Approximate values from a learned model (not simulated directly):

Mg2ZnSb2 (Cmc21) was studied in ML-r2SCAN+rVV10, where its hole effective mass along the c axis equals 0.3 m_0. Ag6TaVS8 (P-4m2) was studied in ML-r2SCAN+rVV10 shifted to the HSE06 gap, where its optical absorption edge at 10 μm⁻¹ (direct transitions only) equals 2.7 eV. amorphous Si21Al30Se49 was studied in ML-r2SCAN+rVV10 (remark: a learned potential made the glass), where its mean number of nearest neighbours equals 3. Within ML-r2SCAN with HSE06 band edges, the YAs/6H-SiC(000-1) contact (remark: this method failed a lab check) is found to have a p-type SBH of 0.6 eV. rhombohedral Mg5Ga2Cu5Ag8 (R-3) was studied in ML-r2SCAN meta-GGA, where its ħω of the lowest plasmon equals 10 eV. orthorhombic AgLiLa2O4 (Cmcm) was studied in ML-r2SCAN + SOC, where its E_g (r2SCAN+SOC) equals 2.7 eV. Within ML-r2SCAN meta-GGA, BaCa (Pmma) is found to have an ε″ (interband, 2 eV) of 9. Within ML-r2SCAN meta-GGA, CaPdPt3B (P6/mmm) is found to have a resistivity–mean free path product (ρλ) of 16 ×10⁻¹⁶ Ω m². Within ML-r2SCAN meta-GGA, orthorhombic Ca2PtGeP2 (Fmmm) is found to have a predicted fundamental gap including spin–orbit effects of 0.0 eV. monoclinic Ba2SnGeAu2F14 (Cm) was studied in ML-r2SCAN shifted to the HSE06 gap, where its predicted onset–gap separation (E_onset − E_gap) equals 0.62 eV. rhombohedral ScZrAsTe (R3m) was studied in ML-r2SCAN+rVV10, where its DOS(E_F) equals 0.17 per eV per atom. Within ML-r2SCAN meta-GGA, rhombohedral AlIn2NiSn6Rh2 (R-3m) is found to have a solar absorptance α_s (opaque) of 35 %. rhombohedral Hf2Nb2Cu6SiW (R3m) was studied in ML-r2SCAN meta-GGA, where its ε″ (interband, 1.5 eV) equals 29. Within ML-r2SCAN meta-GGA, rhombohedral YFeSi3 (R3m) is found to have a bandwidth of spin-wave excitations of 178 meV. Within ML-r2SCAN meta-GGA, orthorhombic CaSnTiSe4 (Imma) is found to have a Young's modulus of 42 GPa. Within ML-r2SCAN meta-GGA, trigonal Ba4LaTi2In6Ga3 (P3m1) is found to have a stiffness coefficient c13 of 22 GPa. Within ML-r2SCAN+rVV10, Pt(111) bonded to CeO2(110) (remark: this method failed a lab check) is found to have an effective work of adhesion min(W_sep, 2γ_metal) of 1.4 J/m2. Within ML-r2SCAN+rVV10 and r2SCAN, monoclinic Sr2MgBiP (P21/m) is found to have a hole Fröhlich parameter α_h of 0.9. Within ML-r2SCAN with HSE06 band edges, silicon substituting for nitrogen in tetragonal Li8N2Se (I41md) (in the growth that favours it most) (remark: further charges may be stable) is found to have an E_f(q = +2, E_F = E_VBM) of 1.6 eV. Within ML-r2SCAN+U, cubic Mn3Ag2PdF15 (F-43m) is found to have a stiffness coefficient c12 of 54 GPa. Within ML-r2SCAN meta-GGA, V2Cu5Al5 (Pmmm) is found to have a mass per unit volume of 5.7 g/cc. tetragonal BaCaF4 (I41/amd) was studied in ML-r2SCAN shifted to the HSE06 gap, where its optical absorption edge at 10 μm⁻¹ (direct transitions only) equals 9.7 eV. tetragonal Rh2CuZn5 (P4/mmm) was studied in ML-r2SCAN meta-GGA (remark: probably metallic, and in good metals electrons carry most of the heat), where its minimal lattice thermal conductivity (k_min) equals 1.0 W/m-K. Within ML-r2SCAN meta-GGA, monoclinic Hf2U4TaNbC8 (Pm) is found to have a smallest eigenvalue of the unscreened plasma frequency tensor of 1.9 eV. Within ML-r2SCAN+rVV10, Ag(001) on ReO3(110) (rhenium trioxide structure) is found to have a vertical distance across the interface of 1.7 Å. Within ML-r2SCAN+rVV10, triclinic TaP4S6Cl5 (P-1) is found to have an electron density-of-states effective mass of 8 m_0. rhombohedral Hf3Rh3Al2 (R3m) was studied in ML-r2SCAN meta-GGA, where its Debye velocity equals 2.9 km s⁻¹. rhombohedral ZnRh2RuO6 (R3) was studied in ML-r2SCAN meta-GGA, where its width of the largest phonon bandgap equals 38 cm-1. Within ML-r2SCAN shifted to the HSE06 gap, monoclinic CsBaGe2 (P21/c) is found to have a static electronic birefringence of 0.5. rhombohedral CaGeAu4Sn2 (R-3m) was studied in ML-r2SCAN meta-GGA, where its ε″ (interband, 1 eV) equals 51. monoclinic Sc5AlGa4Ni4B (P2) was studied in ML-r2SCAN meta-GGA, where its average interband dielectric loss factor ε″ over the 800–2500 nm band equals 33. Within ML-r2SCAN+rVV10 and r2SCAN, orthorhombic Sc2As2Se3S (P2221) is found to have a polaron binding energy E_pol (electron) of 20 meV.